Estimates for ideal, clean interfaces

Within surrogate r2SCAN+rVV10, P3121 BaZnO2(10-12) on Fm-3m SnF3(100) is found to have an interface separation energy of 1.53 J/m2.

Within surrogate r2SCAN+rVV10, a cubic ScSb(100)/hexagonal WC(10-11) stack is found to have an interface separation energy of 2.39 J/m2.

a body-centered tetragonal In(110)/cubic AuZn(110) stack was studied in surrogate r2SCAN+rVV10, where its interface separation energy equals 1.55 J/m2.

Within surrogate r2SCAN+rVV10, Ibam SiS2(110) on Fd-3m Si(110) is found to have an interface separation energy of 0.28 J/m2.

a tetragonal YB4(100)/trigonal La2O3(01-11) stack was studied in surrogate r2SCAN+rVV10 (remark: this method failed a lab check: work of separation), where its interface separation energy equals 1.49 J/m2.

Within surrogate r2SCAN+rVV10, an orthorhombic Ta5B6(010)/zircon-type YVO4(110) stack (remark: this method failed a lab check: work of separation) is found to have an interface separation energy of 1.41 J/m2.

a hexagonal MoC(10-10)/cubic BaSnO3(110) stack was studied in surrogate r2SCAN+rVV10 (remark: this method failed a lab check: work of separation), where its interface separation energy equals 2.15 J/m2.

Within surrogate r2SCAN+rVV10, Fm-3m Ac(111) on P-3m1 MgBr2(0001) (remark: this method failed a lab check: work of separation) is found to have an interface separation energy of 0.42 J/m2.

a monoclinic TaAs2(20-1)/CsCl-type LiTl(100) stack was studied in surrogate r2SCAN+rVV10, where its interface separation energy equals 1.84 J/m2.

Within surrogate r2SCAN+rVV10, a trigonal Ni2In3(0001)/triclinic Bi4O7(010) stack (remark: this method failed a lab check: work of separation) is found to have an interface separation energy of 0.9 J/m2.

Within surrogate r2SCAN+rVV10, an orthorhombic Ti9Se2(100)/δ-NbN(100) stack is found to have an interface separation energy of 3.76 J/m2.

P63/mmc Mo2GaC(0001) on R-3c Al2O3(0001) was studied in surrogate r2SCAN+rVV10 (remark: this method failed a lab check: work of separation), where its interface separation energy equals 1.69 J/m2.

Within surrogate r2SCAN+rVV10, a hexagonal NdGa2(10-12)/cubic SrHg(100) stack is found to have an interface separation energy of 1.75 J/m2.

Within surrogate r2SCAN+rVV10, TiAl-terminated Ti3AlN(001) with a Rh(111) overlayer (remark: this method has passed no lab check, and failed one on pairs that react) is found to have a work of interfacial separation per unit area of 4.84 J/m2.

KCl(110) with a Cu3Au(111) overlayer was studied in surrogate r2SCAN+rVV10 (remark: this method failed a lab check: a work of adhesion's change between two substrates), where its work of interfacial separation per unit area equals 0.47 J/m2.

Within surrogate r2SCAN+rVV10, a hexagonal Zr5Si3(10-10)/rhombohedral LaCuO3(11-20) stack is found to have an interface separation energy of 6.53 J/m2.

a tetragonal Ta2Ni(110)/hexagonal Li3P(0001) stack was studied in surrogate r2SCAN+rVV10 (remark: this method failed a lab check: work of separation), where its interface separation energy equals 2.11 J/m2.

Within surrogate r2SCAN+rVV10, Sr-terminated SrHfO3(101) with a Zr(0001) overlayer (remark: this method failed a lab check: a work of adhesion's change between two substrates) is found to have a work of interfacial separation per unit area of 1.58 J/m2.

Within surrogate r2SCAN+rVV10, a bcc Cr(100)/bcc W(100) stack is found to have an interface separation energy of 4.21 J/m2.

Within surrogate r2SCAN+rVV10, a hexagonal Ti2AlC(0001)/L12 VIr3(111) stack is found to have an interface separation energy of 5.73 J/m2.

Fm-3m Pt(111) on Cmcm CrB(010) was studied in surrogate r2SCAN+rVV10, where its interface separation energy equals 4.92 J/m2.

Fm-3m Ag(110) on Fm-3m CaF2(111) was studied in surrogate r2SCAN+rVV10 (remark: this method failed a lab check: work of separation), where its interface separation energy equals 0.43 J/m2.

Within surrogate r2SCAN+rVV10, a cubic Si(111)/tetragonal FeF2(001) stack is found to have an interface separation energy of 1.71 J/m2.

P63/mmc Ho(0001) on Pm-3m YZn(100) was studied in surrogate r2SCAN+rVV10, where its interface separation energy equals 2.72 J/m2.

Within surrogate r2SCAN+rVV10, a cubic ScAl3(100)/tetragonal SrNb4O6(001) stack is found to have an interface separation energy of 1.97 J/m2.

an orthorhombic Bi2TeO6(010)/tetragonal Ba4Sb2O(001) stack was studied in surrogate r2SCAN+rVV10, where its interface separation energy equals 1.3 J/m2.

Within surrogate r2SCAN+rVV10, Fd-3m TiW(110) [bcc (110)] on Pmmm KAuO2(011) (remark: this method failed a lab check: work of separation) is found to have an interface separation energy of 4.47 J/m2.

Within surrogate r2SCAN+rVV10, a fcc Au(111)/tetragonal Hf3Ge2(110) stack is found to have an interface separation energy of 3.59 J/m2.

P6/mmm TaB2(0001) on P6/mmm CoSn(20-21) was studied in surrogate r2SCAN+rVV10, where its interface separation energy equals 4.04 J/m2.

a rhombohedral Ba3Nb2O8(0001)/wurtz-stannite Cu2CdSiS4(110) stack was studied in surrogate r2SCAN+rVV10, where its interface separation energy equals 0.62 J/m2.

Within surrogate r2SCAN+rVV10, a trigonal Sc2C(0001)/L21 Co2FeAl(110) stack is found to have an interface separation energy of 3.68 J/m2.

Within surrogate r2SCAN+rVV10, a hexagonal HfB2(10-11)/hexagonal Zr(0001) stack is found to have an interface separation energy of 4.4 J/m2.